| crystal | method | remark | ideal work of separation (W_sep) [J m⁻²] |
|---|---|---|---|
| full-Heusler Co2FeAl(110) on rhombohedral rubidium iodate (11-20), coincidence cell 2 | ML-r2SCAN+rVV10 | this method failed a lab check | 1.6 |
| Cmcm YGe3(021) on R-3c InBO3(10-11) | ML-r2SCAN+rVV10 | this method failed a lab check | 1.3 |
| Cmcm FeAl6(100) on Fm-3m Au(100), fit 3 | ML-r2SCAN+rVV10 | this method failed a lab check | 3.0 |
| Fm-3m TiN(100) on Pm-3m PbTiO3(100), fit 3 | ML-r2SCAN+rVV10 | this method failed a lab check | 2.0 |
| B2 TbZn(111) on orthorhombic nickel monosilicide (001) | ML-r2SCAN+rVV10 | this method failed a lab check | 3.5 |
| hexagonal Zr5Si3(10-10) on hexagonal molybdenum disulfide (0001) | ML-r2SCAN+rVV10 | this method failed a lab check | 1.9 |
| tetragonal potassium azide (112) on cubic zinc diselenide (110) | ML-r2SCAN+rVV10 | this method failed a lab check | 0.4 |
| orthorhombic aluminum tantalate (010) on tetragonal barium titanate (110) | ML-r2SCAN+rVV10 | this method failed a lab check | 1.5 |
| orthorhombic indium(I) bromide (110) on stannite-type silver zinc tin sulfide (001) | ML-r2SCAN+rVV10 | this method failed a lab check | 0.5 |
| hexagonal YCuO2(11-20) on cubic yttrium hexaboride (111) | ML-r2SCAN+rVV10 | this method failed a lab check | 1.3 |
| hexagonal iron monostannide (10-10) on hexagonal perovskite Ba5Nb4O15(0001) | ML-r2SCAN+rVV10 | this method failed a lab check | 0.8 |
| Fm-3m K2O(111) on I41/amd ScVO4(100) | ML-r2SCAN+rVV10 | this method failed a lab check | 0.5 |
| P42/mnm SnO2(100) on P-3m1 AgScSe2(0001) | ML-r2SCAN+rVV10 | this method failed a lab check | 0.6 |
| face-centered cubic gold(111) on cubic germanium telluride (100), coincidence cell 3 | ML-r2SCAN+rVV10 | this method failed a lab check | 1.2 |
| P-3m1 SnS2(0001) on Im-3m Fe(110), fit 2 | ML-r2SCAN+rVV10 | this method failed a lab check | 2.7 |
| hexagonal tantalum disilicide (0001) on hexagonal indium nitride (0001)A | ML-r2SCAN+rVV10 | this method failed a lab check | 3.2 |